A machine-learned model estimated all of the following values to approximate the stated functional; they are not calculations or measurements. Some random noise has been added.

System: a single Sn vacancy in SnO (P4/nmm) after capturing one W atom in an interstitial position; functional: surrogate HSE06; neutral complex binding energy: about 1.7 eV.
Checked the surrogate HSE06 complex binding energy (sum of the two neutral formation energies minus that of the neutral pair) for the Y-on-Zn substitution next to interstitial H in ZnO (P63mc) and got about 0.85 eV.
Result for Co occupying one Sr site paired with a single Ta interstitial at nearest-neighbour distance in tetragonal SrTiO3, surrogate HSE06 level, pairing energy (isolated neutral defects minus neutral pair, positive if bound): 4.81 eV.
The surrogate HSE06 result for the pair dissociation energy (energy needed to split the neutral pair into isolated neutral defects) of the first-neighbour pair formed by the Ru interstitial and one Cl atom in place of a host O atom in TiO2 (I41/amd) is -0.42 eV.
Applied to one Sc atom in an interstitial position and an empty Te lattice site in adjacent positions in the zinc-blende CdTe lattice, surrogate HSE06 gives the binding energy (energy released when two neutral defects form a neutral pair) as 1.4 eV.
Based on surrogate HSE06, the pair binding strength (energy by which the neutral pair lies below its separate neutral constituents) for an interstitial C atom directly beside vanadium substituting for Ga in GaAs is estimated at 2.7 eV.
With the surrogate HSE06 functional, the binding energy (neutral pair relative to its separate neutral parts, positive if bound) for the nearest-neighbour pair of a single Zr interstitial and substitutional Mo on the Ge site in rutile GeO2 works out to 2.1 eV.
